Q: What does ML-r2SCAN+rVV10 give for two-layer MoZnTeO6 (remark: this method failed a lab check)?
A: The W_sep is 0.54 J/m².

Q: What does ML-DFT-r2SCAN give for orthorhombic Ru2CrTi3O12 (space group Pmn21)?
A: The estimated band-gap energy is 0.0 eV.

Q: What does ML-r2SCAN+rVV10 give for triclinic AuV3Rb6K2S12 (space group P1)?
A: The estimated band-gap energy is 1.5 eV.

Task: estimate the ML-r2SCAN+rVV10 result for triclinic C6H4F2N2SrO (space group P-1) (at 300 K).
Answer: κ_lat without phonon-isotope scattering 1.7 W m⁻¹ K⁻¹

Task: estimate the ML-DFT-r2SCAN result for monoclinic Ir4InLa6Sr2O24 (space group P21/c).
Answer: bulk elastic modulus 128 GPa

Task: estimate the ML-DFT-r2SCAN result for triclinic Au3Rh62ScHf2Ba2 (space group P1).
Answer: plasma energy 3.2 eV

Q: What does ML-r2SCAN+rVV10 with HSE06 band edges give for a calcium antisite on the selenium site (Ca_Se) in orthorhombic UY9Ca3K3Se20 (space group Ibam) (in the growth that favours it most) (remark: further charges may be stable)?
A: The formation energy for EF in the middle of the band gap is 2.3 eV.

Task: estimate the ML-r2SCAN+rVV10 result for orthorhombic ZnDyRbTe3 (space group Cmcm) (at 300 K).
Answer: κ_lat without phonon-isotope scattering 1.1 W m⁻¹ K⁻¹